Rough figures, taken from calculations and perturbed at random

[approximate HSE06] diamond cubic Si (Fd-3m), Pt replacing a Si atom beside an Al atom occupying a Si site: binding energy in the neutral charge state = 0.92 eV
[approximate HSE06] rhombohedral LaAlO3, Mg at an Al site next to a V_La vacancy (remark: the host may rearrange around Mg_Al–v_La(0)): ε(0/-3) referenced to the valence band edge = 1.02 eV
[approximate HSE06] monoclinic ZrO2, Ge_Zr-Nb_Zr complex: binding energy for all-neutral constituents = 0.2 eV
[approximate HSE06] quartz-type GeO2, one H atom in an interstitial position and Y substituting for Ge side by side (remark: Y_Ge can rearrange into a lower defect): reaction energy gain for Y_Ge(0) + H_i(+1) → Y_Ge–H_i(+1) = 0.58 eV
[approximate HSE06] monoclinic HfO2, 1NN complex of Sn occupying one Hf site with Mg at a site normally held by Hf: binding energy (positive if they attract) (Mg_Hf(0) + Sn_Hf(0) → Mg_Hf–Sn_Hf(0)) = -0.21 eV
[approximate HSE06] 4H-SiC, empty C lattice site in the first coordination shell of a single Cl atom replacing C (remark: Cl_C–v_C(+5) may not be converged; Cl_C–v_C(+4) may not be converged): thermodynamic charge transition level (+5/+4) from the valence band = -0.16 eV
[approximate r2SCAN] ZnSe (F-43m), vacancy-mediated Cu diffusion, zinc-blende, on Zn's site, paired with a vacancy of Zn, charge -3 (remark: The guest and the vacancy have formal charges of one sign, so they may repel, and be kept together only by the definition): migration barrier (in all three dimensions) = 1.38 eV
[approximate HSE06] YF3 (Pnma), Ni migration by the interstitial mechanism, orthorhombic, charge +2, unpaired electrons: 2: rate-limiting migration barrier (along [0 1 0]) = 1.72 eV